Surrogate-model predictions

estimated HSE06 gives In on Al's site next to interstitial Ni in alpha-Al2O3 (R-3c) a pair binding energy for In_Al⁰ + Ni_i²⁺ -> (In_Al-Ni_i)²⁺ (positive = bound) of 0.13 eV. surrogate HSE06 gives Mg on Sn's site next to Mg on Sn's site in α-SnO (P4/nmm) a pair binding energy for p-type limit, EF = Ev (positive = bound) of 0.23 eV. estimated HSE06 gives substitutional Sn next to substitutional vanadium in Si-I a pair binding energy for p-type limit, EF = Ev (positive = bound) of 0.31 eV. ML-estimated HSE06 gives As on O's site next to B on Hf's site in HfO2 (Pca21) a pair binding energy for As_O⁺ + B_Hf⁻ -> (As_O-B_Hf)⁰ (positive = bound) of 2.52 eV. surrogate HSE06 predicts that substitutional O next to substitutional Pt in cubic diamond (C) has a pair binding energy for O_C⁻ + Pt_C⁻ -> (O_C-Pt_C)²⁻ (positive = bound) of 4.38 eV. ML-estimated HSE06 predicts that Ca at the In position next to interstitial Cr in bixbyite In2O3 has a pair binding energy for Ca_In⁰ + Cr_i³⁺ -> (Ca_In-Cr_i)³⁺ (positive = bound) of 1.14 eV. ML-estimated HSE06 predicts that Ga at the O position next to interstitial H in Cu2O (Pn-3m) has a pair binding energy for Ga_O⁺ + H_i⁺ -> (Ga_O-H_i)²⁺ (positive = bound) of 1.02 eV. estimated HSE06 gives As on In's site next to O on P's site in zinc-blende InP (F-43m) a pair binding energy for As_In⁰ + O_P⁺ -> (As_In-O_P)⁺ (positive = bound) of 1.23 eV. ML-HSE06 predicts that Ge on Si's site next to interstitial H in HfSiO4 (I41/amd) has a pair binding energy for p-type limit, EF = Ev (positive = bound) of -0.04 eV. ML-estimated HSE06 predicts that Sn at the Ge position next to interstitial C in zincblende Si0.5Ge0.5 (chemically ordered alloy) has a pair binding energy for Sn_Ge⁰ + C_i⁺ -> (Sn_Ge-C_i)⁺ (positive = bound) of 0.28 eV. ML-predicted HSE06 gives F at the O position next to interstitial Li in anatase TiO2 (I4_1/amd) a pair binding energy for neutral defects (positive = bound) of -0.1 eV. ML-estimated HSE06 gives As at the N position next to interstitial C in hexagonal GaN a pair binding energy for As_N⁰ + C_i²⁺ -> (As_N-C_i)²⁺ (positive = bound) of 0.69 eV. ML-HSE06 predicts that Cl at the O position next to a Zn interstitial in B4 ZnO has a pair binding energy for Cl_O⁺ + Zn_i²⁺ + 2 e⁻ -> (Cl_O-Zn_i)⁺ (positive = bound) of -0.62 eV. estimated HSE06 predicts that C at the N position next to Mo at the Al position in 2H-AlN has a pair binding energy for C_N⁰ + Mo_Al²⁺ -> (C_N-Mo_Al)²⁺ (positive = bound) of 2.19 eV. ML-estimated HSE06 gives In at the Zn position next to interstitial C in zincblende ZnSe a pair binding energy for EF = Ev + Eg/2 (positive = bound) of 0.21 eV. ML-predicted HSE06 gives interstitial F next to interstitial Ni in diamond-cubic Ge (Fd-3m) a pair binding energy for neutral defects (positive = bound) of 0.27 eV. ML-estimated HSE06 predicts that Fe at the Si position next to Li at the Si position in β-Si3N4 has a pair binding energy for Fe_Si⁰ + Li_Si⁻ -> (Fe_Si-Li_Si)⁻ (positive = bound) of 0.92 eV. estimated HSE06 gives Ca on Sr's site next to Si on Ti's site in tetragonal SrTiO3 (I4/mcm) a pair binding energy for Ca_Sr⁰ + Si_Ti⁰ -> (Ca_Sr-Si_Ti)⁰ (positive = bound) of -0.15 eV. ML-predicted HSE06 gives interstitial Cu next to interstitial F in 4H-SiC a pair binding energy for neutral defects (positive = bound) of 3.64 eV. ML-estimated HSE06 gives Ge at the Si position next to a N-on-O antisite defect in Si2N2O (Cmc2_1) a pair binding energy for Ge_Si⁰ + N_O⁺ + h⁺ -> (Ge_Si-N_O)²⁺ (positive = bound) of 0.19 eV. ML-estimated HSE06 predicts that Ti at the Ga position next to interstitial Mn in β-Ga2O3 (C2/m) has a pair binding energy for Ti_Ga⁰ + Mn_i⁰ -> (Ti_Ga-Mn_i)⁰ (positive = bound) of 0.2 eV. ML-predicted HSE06 gives P on Al's site next to Si on Al's site in rhombohedral LaAlO3 (R-3c) a pair binding energy for P_Al⁰ + Si_Al⁺ -> (P_Al-Si_Al)⁺ (positive = bound) of 0.14 eV. ML-HSE06 predicts that Hf at the Mg position next to interstitial Cr in B1 MgO has a pair binding energy for neutral defects (positive = bound) of 0.98 eV. ML-HSE06 predicts that Te on O's site next to interstitial F in InGaZnO4 (P2/m) (an ordered alloy) has a pair binding energy for Te_O⁴⁺ + F_i⁰ -> (Te_O-F_i)⁴⁺ (positive = bound) of 1.9 eV. ML-predicted HSE06 predicts that As at the O position next to interstitial F in monoclinic ZrO2 has a pair binding energy for As_O²⁺ + F_i⁻ -> (As_O-F_i)⁺ (positive = bound) of 1.79 eV. estimated HSE06 predicts that Hf at the La position next to interstitial Li in hexagonal La2O3 (P-3m1) has a pair binding energy for Hf_La⁻ + Li_i⁻ -> (Hf_La-Li_i)²⁻ (positive = bound) of 0.28 eV. surrogate HSE06 predicts that Se at the As position next to interstitial Li in zincblende GaAs (F-43m) has a pair binding energy for EF = Ev + Eg/2 (positive = bound) of -0.42 eV. ML-HSE06 predicts that Fe at the Be position next to interstitial K in wurtzite BeO (P6_3mc) has a pair binding energy for Fe_Be²⁻ + K_i⁻ -> (Fe_Be-K_i)³⁻ (positive = bound) of 0.67 eV. ML-estimated HSE06 gives Se at the F position next to a missing Ca atom in fluorite CaF2 a pair binding energy for Se_F³⁺ + v_Ca⁻ -> (Se_F-v_Ca)²⁺ (positive = bound) of 4.84 eV. ML-predicted HSE06 predicts that a missing Ga atom next to interstitial Na in zincblende GaP has a pair binding energy for v_Ga⁻ + Na_i⁺ -> (v_Ga-Na_i)⁰ (positive = bound) of 0.92 eV. ML-predicted HSE06 gives Al at the B position next to Sn at the B position in h-BN a pair binding energy for p-type limit, EF = Ev (positive = bound) of 0.11 eV. estimated HSE06 gives Sb on Si's site next to interstitial Na in alpha-quartz SiO2 (P3221) a pair binding energy for neutral defects (positive = bound) of 4.31 eV.